# Surrogate-model predictions for real and hypothetical materials

At the ML-r2SCAN+rVV10 level, the HoN(100) [Fm-3m]/Ba2SnO4(001) [I4/mmm] interface (remark: this method failed a lab check) shows a work of separation of 0.72 J/m^2.

At the ML-r2SCAN+rVV10 level, the SiTe2(0001) [P-3m1]/BaSnO3(100) [Pm-3m] interface (remark: this method failed a lab check) shows a work of separation of 0.48 J/m^2.

According to ML-r2SCAN+rVV10, the CuPN2(110) [I-42d]/AlInP2(001) [P-4m2] [zincblende (100)] interface (remark: this method failed a lab check) has a work of separation of 1.27 J/m^2.

According to ML-r2SCAN+rVV10, the Ga2O3(100) [C2/m]/Ge(100) [Fd-3m] interface (remark: this method failed a lab check) has a work of separation of 0.63 J/m^2.

At the ML-r2SCAN+rVV10 level, the Ir2P(110) [Fm-3m]/Pb2O3(10-1) [P21/c] interface (remark: this method failed a lab check) shows a work of separation of 2.10 J/m^2.

According to ML-r2SCAN+rVV10, the Ba2CaWO6(112) [I4/m]/ZnSb2O6(100) [P42/mnm] interface (remark: this method failed a lab check) has a work of separation of 2.00 J/m^2.

According to ML-r2SCAN+rVV10, the AgBr(111) [Fm-3m]/SnSe2(0001) [P-3m1] interface (remark: this method failed a lab check) has a work of separation of 0.44 J/m^2.

According to ML-r2SCAN+rVV10, the Ba3As2O8(0001) [R-3m]/Ag2GeS3(010) [Cmc21] interface (remark: this method failed a lab check) has a work of separation of 0.34 J/m^2.